Estimated by a model fitted to DFT

## Ir (001) bonded to Ga-terminated Ti2GaC (0001) (211 MAX structure)
surrogate r2SCAN+rVV10 results
remark: this method has passed no lab check, and failed one on pairs that react
ideal work of separation (W_sep): 5.09 J/m^2

## tetragonal Ti4O5 (101) on an α-CaF2 (111) substrate
surrogate r2SCAN+rVV10 results
remark: this method failed a lab check: work of separation
separation work: 1.33 J/m^2

## γ-Ni (100) on a tetragonal AgYTe2 (101) substrate
surrogate r2SCAN+rVV10 results
remark: this method failed a lab check: work of separation
separation work: 2 J/m^2

## face-centered cubic Rh (111) on a trigonal Pr2O2S (01-11) substrate
surrogate r2SCAN+rVV10 results
remark: this method failed a lab check: work of separation
separation work: 1.77 J/m^2

## cubic SrHg (111) on a tetragonal Pt3Ge (101) substrate
surrogate r2SCAN+rVV10 results
separation work: 2.37 J/m^2

## orthorhombic Cu2SnTe3 (101) on a hexagonal Cr2AlC (0001) substrate
surrogate r2SCAN+rVV10 results
separation work: 2.8 J/m^2

## tetragonal Pr2O2Te (103) on a rhombohedral KYS2 (10-14) substrate
surrogate r2SCAN+rVV10 results
separation work: 0.97 J/m^2

## body-centered tetragonal Pa (110) on a monoclinic Al2O3 (100) substrate
surrogate r2SCAN+rVV10 results
remark: this method failed a lab check: work of separation
separation work: 1.31 J/m^2

## monoclinic Ta6S (001) on a monoclinic ScTaO4 (010) substrate
surrogate r2SCAN+rVV10 results
remark: this method failed a lab check: work of separation
separation work: 1.89 J/m^2

## cubic RuAl (110) on a hexagonal Ti (10-10) substrate
surrogate r2SCAN+rVV10 results
separation work: 4.79 J/m^2

## Cd (0001) bonded to AlF3 (11−20) (rhombohedral trifluoride structure)
surrogate r2SCAN+rVV10 results
remark: this method failed a lab check: a work of adhesion's change between two substrates
ideal work of separation (W_sep): 0.25 J/m^2

## cubic Fe (111) on a hexagonal Ta2GaC (0001) substrate
surrogate r2SCAN+rVV10 results
separation work: 4.58 J/m^2